Machine-learning estimates (not simulated directly):

With ML-r2SCAN, we obtain for Sr2Co12P7 (space group P-6) an energy of the lowest plasmon mode of 19.6 eV.
Calculations on Ti7GeSb3N6 (space group C2221) with ML-r²SCAN+rVV10 yield an elastic stiffness constant C$_{13}$ of 63 GPa.